ML estimates for materials that may not exist (not first-principles results):

| Crystal | Method | Remark | Separation energy per unit area [J m-2] |
|---|---|---|---|
| ZrIrCl4 homobilayer | ML-r2SCAN+rVV10 | this method failed a lab check | 0.22 |
| Ti2SbHf2 homobilayer | ML-r2SCAN+rVV10 | this method failed a lab check | 0.43 |
| BiSe2 homobilayer | ML-r2SCAN+rVV10 | this method failed a lab check | 0.34 |
| Sc2Se5 homobilayer | ML-r2SCAN+rVV10 | this method failed a lab check | 0.38 |